Estimates from a network trained on simulations for possibly hypothetical materials

Within ML-r2SCAN, Sn9Sr16GeTe2S40 [P-1, #2] is found to have an electronic permittivity by r2SCAN of 5.61.
Within ML-r2SCAN, the Hf3Ga–a-HfO2 interface (remark: a learned potential made the glass; this method failed a lab check) is found to have an effective work function of 3.51 eV.
Within ML-r2SCAN, Ge0.9Sc0.1OxNy glass (N/(N+O) = 0.36) (remark: a learned potential made the glass) is found to have a formation energy of -1.61 eV/atom.
Zr5Ga2O13 [P2/m, #10] was studied in ML-r2SCANh (remark: without LO-TO splitting), where its highest zone-center phonon equals 831 cm⁻¹.
Within ML-r2SCAN, La0.67Si0.33OxNy glass (N/(N+O) = 0.27) (remark: a learned potential made the glass) is found to have an estimated gap with tail states of 3.01 eV.
N-doped Ir at 550 K was studied in ML-r2SCAN, where its free energy of segregation to grain boundaries equals -1.19 eV.
Pt(111) (Fm-3m) on top of BaCu2S2(001) (Pnma) was studied in ML-r2SCAN+rVV10 with HSE06 band edges (remark: this method failed a lab check), where its electron barrier equals 1.60 eV.
Within ML-r2SCAN, ZrTh2O6 [Pbcn] is found to have an electronic permittivity of 4.66.
Within ML-r2SCAN, Fe/V site exchange in RuFe3VBe3 [C222_1, #20] (charge: 0) is found to have an energy to exchange two nearby atoms of -0.15 eV.
Within an ML model of a dielectric-dependent hybrid + spin-orbit coupling, Sr0.5Ca0.5HfO3/LaAl0.5In0.5O3 on KTaO3(001) (remark: this method failed a lab check) is found to have a hole barrier from the first layer into the second of -0.41 eV.
the Ti2N(101) (anti-rutile type)/In(101) interface was studied in ML-r2SCAN+rVV10 (remark: this method failed a lab check), where its work of separation equals 2.33 J/m².
PtRbSb [P2_13, #198] was studied in ML-PBEsol, where its bulk modulus equals 47.9 GPa.
Ba2K2O3 [R-3m, #166] was studied in ML-r2SCAN, where its bulk modulus equals 40.3 GPa.
Cu8AlSb3 [Pm-3, #200] was studied in ML-r2SCAN, where its bulk modulus equals 112 GPa.
amorphous Si59B23Ir18 oxide was studied in ML-r2SCAN+rVV10 (remark: a learned potential made the glass), where its density equals 3.05 g/cm³.
InSc5Te4 [C2/m, #12] was studied in ML-r2SCAN, where its formation energy equals -1.13 eV per atom.
Within ML-r2SCANh, bismuth vanadate (BiVO4) [Pnna, #52] is found to have a static dielectric constant of 45.8.
Within ML-HSE06, a vanadium-for-Mg substitution in InMg2CuS4 [I-42m, #121] (remark: further charges may be stable) is found to have a transition level above valence band (+1/0) of 1.40 eV.
Within ML-r2SCAN, the (10-17) face of In2ZnSiO6 [R3, #146] is found to have a surface energy of 1.18 J/m².
Al5Li4CsGe5O20 [P-4, #81] was studied in ML-HSE06, where its electronic permittivity equals 2.45.
Within ML-r2SCAN, Cr3Ni2SbS8 [P-1, #2] (absolute temperature 300 K) is found to have an isotopically pure lattice thermal conductivity of 4.9 W/(m K).
The (001) face of Ir2Nb2La [I4/mmm, #139] was studied in ML-r2SCAN, where its work function equals 2.83 eV.
WMn2Si [Fm-3m, #225] was studied in ML-r2SCAN, where its phonon-limited resistivity at 300 K equals 29.2 μΩ cm.
A neutral O monovacancy (V_{O}) in In2HgCu2O5 [Cm, #8] (O-rich) was studied in ML-r2SCAN, where its formation energy equals 2.50 eV.